Compound  Symmetry  System  Functional  Remark  Result
ordered Sn$_{0.25}$Si$_{0.75}$P  P$\bar{4}$3m  Sn vacancy defect, in the growth environment that most promotes this defect  ML-r²SCAN with HSE06 band edges  further charges may be stable  formation energy with Fermi level in mid gap 2.06 eV
Zr$_{0.76}$Co$_{0.24}$ metallic glass  -  -  ML-DFT-r2SCAN  a learned potential made the glass  density 6.96 g/cm³
Li$_2$PbSiO$_4$ (103)  I$\bar{4}$2m  -  an ML model of the study of adsorption in HSE06 (starting from r²SCAN's structures)  -  adsorption energy of H by HSE06 0.21 eV
Ca$_5$Ge$_3$/Si(001)  -  -  ML-DFT-r2SCAN  -  interface energy 0.21 J/m²
Pd$_3$P/AlP(110)  -  -  ML-DFT-r2SCAN  -  interface energy 0.66 J/m²
LiNiTaO$_4$ (110)  P4$_3$22  -  an ML model of the study of adsorption in HSE06+D4 (starting from r²SCAN's structures)  -  adsorption energy of OH by HSE06+D4 0.98 eV
PtGe$_2$S$_6$  P$\bar{3}$1m  -  ML-HSE06+D3  -  estimated band gap 1.88 eV
GaO$_2$  P4$_2$/mnm  -  ML-DFT-r2SCAN  -  energy of formation -1.52 eV per atom
Li-doped Al at 400 K  -  -  ML-DFT-r2SCAN  -  free energy of segregation to grain boundaries -0.24 eV
NaBaP (10$\bar{1}$0)  P$\bar{6}$2m  from the bulk band edges  ML-DFT-r2SCAN  -  ionization potential 2.31 eV
In3Cu on amorphous HfO2  -  -  ML-DFT-r2SCAN  a learned potential made the glass; this method failed a lab check  effective work function 4.03 eV
Ir(001) on AlF3(11−20) (rhombohedral trifluoride structure)  -  -  ML-r²SCAN+rVV10 with HSE06 band edges  -  electron barrier 2.74 eV